Surrogate-model predictions

Crystal & Functional & Remark & Work of separation [J/m²] \\
\hline
HfIr3 (111) [Pm-3m]/BaBr2 (001) [Pnma] junction & estimated r2SCAN+rVV10 & this method failed a lab check: work of separation & 0.93 \\
Cu (111) [Fm-3m]/TiRu (110) [Pm-3m] junction & estimated r2SCAN+rVV10 & - & 3.81 \\
Hf3Ge2 (111) [P4/mbm]/Ta2Si (101) [I4/mcm] junction & estimated r2SCAN+rVV10 & - & 3.56 \\
LiZn (110) [Fd-3m]/Gd2BiO2 (103) [I4/mmm] junction & estimated r2SCAN+rVV10 & - & 1.16 \\
TiSi2 (010) [Cmcm]/Ta3B2 (111) [P4/mbm] junction & estimated r2SCAN+rVV10 & - & 4.27 \\
Pm-3n Mo3Ge(100) on Fm-3m Ni(110) & estimated r2SCAN+rVV10 & - & 4.79 \\
Cd(0001) on Si2N2O(110) (sinoite structure) & estimated r2SCAN+rVV10 & this method failed its lab check & 0.91 \\
Fe (110) [Im-3m]/CaF2 (110) [Fm-3m] junction & estimated r2SCAN+rVV10 & this method failed a lab check: work of separation & 0.62 \\
Fm-3m TaN(100) on I41/amd LuPO4(110) & estimated r2SCAN+rVV10 & this method failed a lab check: work of separation & 1.01 \\
P63/mmc Pt2B(10-10) on P63/mmc MgMoN2(10-10) & estimated r2SCAN+rVV10 & this method failed a lab check: work of separation & 2.5 \\
Co (111) [Fm-3m]/Ga4GeO8 (20-1) [C2/m] junction & estimated r2SCAN+rVV10 & this method failed a lab check: work of separation & 0.67 \\
Os (0001)/O-ended PdCoO2 (0001) interface & estimated r2SCAN+rVV10 & this method has passed no lab check, and failed one on pairs that react & 3.36 \\
CoAl (110)/YB-ended YB2 (11−21) interface & estimated r2SCAN+rVV10 & this method has passed no lab check, and failed one on pairs that react & 3.39 \\
KNdTe2 (10-14) [R-3m]/TiS3 (10-1) [P2_1/m] junction & estimated r2SCAN+rVV10 & - & 0.58 \\
Ca (100) [Fm-3m]/Sr2Ta2O7 (010) [Cmcm] junction & estimated r2SCAN+rVV10 & this method failed a lab check: work of separation & 1.35 \\
NiO (100) [Fm-3m]/SiO2 (10-10) [P3_221] junction & estimated r2SCAN+rVV10 & - & 1.66 \\
Pm-3m ZrRu(110) on R-3m SmSI(0001) & estimated r2SCAN+rVV10 & this method failed a lab check: work of separation & 0.96 \\
HfW2 (110) [Fd-3m]/HfSi (110) [Pnma] junction & estimated r2SCAN+rVV10 & - & 4.87 \\
P4/mmm TiAlN2(001) [rock salt (100)] on P63/mmc Hf(10-10) & estimated r2SCAN+rVV10 & - & 2.94 \\
ScSi (010) [Cmcm]/InTaO4 (010) [P2/c] junction & estimated r2SCAN+rVV10 & this method failed a lab check: work of separation & 2.17 \\
P63/mmc VP(10-10) on Pnma BaCeO3(010) & estimated r2SCAN+rVV10 & this method failed a lab check: work of separation & 0.95 \\
Fm-3m YB12(100) on Im-3m Nb(110) & estimated r2SCAN+rVV10 & - & 4.8 \\
NaCl (100) [Fm-3m]/Ba2PCl (01-12) [R-3m] junction & estimated r2SCAN+rVV10 & - & 0.33 \\
NiSb (10-11) [P6_3/mmc]/NbIr (100) [P4/mmm] junction & estimated r2SCAN+rVV10 & - & 3.52 \\